Machine-learned estimates follow: all values approximate what the named method would give, and none is a calculation or measurement. Some random noise has been added.

For reference, the ML-estimated r2SCAN dopant segregation energy (best interface site relative to the semiconductor interior, negative if the interface is preferred) for Se occupying one Si site where YGa meets Si(111) (remark: an idealized interface) is about -4.6 eV.
ML-estimated r2SCAN puts the segregation energy (final minus initial energy as the dopant leaves the semiconductor interior for the best interface site) for the Pd_i defect at the plane of contact between W5Si3 and Si(111) (remark: an idealized interface) at -1.7 eV.
In the ML-estimated r2SCAN description of one F atom in an interstitial position at the TaN/Ge(111) interface (remark: an idealized interface), the bulk-to-interface segregation energy is about 0.03 eV.
In the case of the S_i defect placed at the PtSi-on-Ge(110) interface (remark: an idealized interface), the dopant segregation energy from ML-estimated r2SCAN is -1.14 eV.
Result for the C interstitial at the interface of Si(001) with an overlayer of LaCu2 (relaxed from COD 1524225) (remark: an idealized interface), ML-estimated r2SCAN level, interfacial segregation energy (energy at the preferred interface site, taking the semiconductor interior as zero): -3.8 eV.
With the ML-estimated r2SCAN functional, the segregation energy (minimum dopant energy over interface sites minus its energy within the semiconductor) for one S atom in an interstitial position sitting between the NiGe film and the Si(110) surface (remark: an idealized interface) works out to -1.9 eV.
With ML-estimated r2SCAN, the energy of segregation (dopant at the optimal interface site minus dopant in the semiconductor) for the Nb interstitial at the buried interface of Y5Ge3-covered Si(001) (remark: an idealized interface) is -2.06 eV.
For the Cr (bcc)/Si(001) heterointerface hosting Sn on a host lattice site (remark: an idealized interface), the interface segregation energy at the ML-estimated r2SCAN level of theory is about -0.1 eV.
For an interstitial Pt atom at the interface between WNi4 (relaxed from COD 1523560) and Si(110) (remark: an idealized interface), the interfacial dopant segregation energy expected from ML-estimated r2SCAN is -2.48 eV.
In the ML-estimated r2SCAN description of an interstitial Na atom at the buried interface of Mo (bcc)-covered SiGe(110) (remark: an idealized interface), the interface segregation energy is -1.5 eV.
For the segregation energy (best interface site versus semiconductor bulk, negative values favour pile-up) for Mg substituting for Si located at the Si(001)/NbPtSi boundary (remark: an idealized interface), the ML-estimated r2SCAN value is -2.82 eV.
The predicted dopant segregation energy (positive if the dopant prefers the semiconductor interior to every interface site) for the Cl interstitial placed at the Ti5Si3-on-Ge(110) interface (remark: an idealized interface), using ML-estimated r2SCAN, is -3.87 eV.
The segregation energy (best interface site versus semiconductor bulk, negative values favour pile-up) for the N_i defect placed at the ScNiGa2-on-Si(001) interface (remark: an idealized interface), according to ML-estimated r2SCAN, is -2.6 eV.
With the ML-estimated r2SCAN functional, the bulk-to-interface segregation energy for the amorphous Ta0.8B0.2O2.3/Si3Ge(001) heterointerface hosting one Ag atom in an interstitial position (remark: an idealized interface; a learned potential made the glass) works out to -0.7 eV.
